Estimates for ideal, clean interfaces

Compound, Functional, Remark, Work of separation [J/m²]
I4/mcm CuAl2 (101) deposited on P-3m1 BaMg2Bi2 (10-11), surrogate r²SCAN+rVV10, this method failed a lab check: work of separation, 1
I4/mmm Ba4Sb2O (001) deposited on Cmcm Gd3NbO7 (010), surrogate r²SCAN+rVV10, -, 0.9
I4/mmm HfH2(101) on P4/nmm PrOCl(001), surrogate r²SCAN+rVV10, this method failed a lab check: work of separation, 0.4
I4/mmm Pt2Si (101) deposited on Cmcm DyCl3 (021), surrogate r²SCAN+rVV10, this method failed a lab check: work of separation, 0.6
P63/mmc Mo2GaC (10-12) deposited on P63/mmc MoTe2 (0001), surrogate r²SCAN+rVV10, this method failed a lab check: work of separation, 0.9
P4/mcc TaTe4 (110) deposited on Fm-3m KBr (100), surrogate r²SCAN+rVV10, this method failed a lab check: work of separation, 0.2
Fm-3m CoSi2 (110) deposited on Cmcm NbB (010), surrogate r²SCAN+rVV10, -, 4.3
Fd-3m YIr2 (111) deposited on Fm-3m MgSe (100), surrogate r²SCAN+rVV10, this method failed a lab check: work of separation, 1.8
Pm-3m TmAu (100) deposited on C2/m Nb6C5 (11-1), surrogate r²SCAN+rVV10, -, 3.4
Cmcm FeAl6 (001) deposited on I4/m Ti5Se4 (100), surrogate r²SCAN+rVV10, -, 1.3
Pnma Cr3C2 (001) deposited on I-42d CdSiAs2 (101), surrogate r²SCAN+rVV10, this method failed a lab check: work of separation, 2.1
I4/mcm Pt3Ge (101) deposited on P63/mmc Ti3Al (0001), surrogate r²SCAN+rVV10, -, 5
R-3m NaLuS2 (10-14) deposited on Cmcm AgCuS (010), surrogate r²SCAN+rVV10, -, 0.5
P21/m TaS3 (10-1) deposited on Pm-3n W (110), surrogate r²SCAN+rVV10, -, 2.7
Im-3m Mo (100) deposited on Fm-3m RbBr (100), surrogate r²SCAN+rVV10, this method failed a lab check: work of separation, 0.4
Pm-3n W(100) on I41/a ZrGeO4(001), surrogate r²SCAN+rVV10, this method failed a lab check: work of separation, 2.4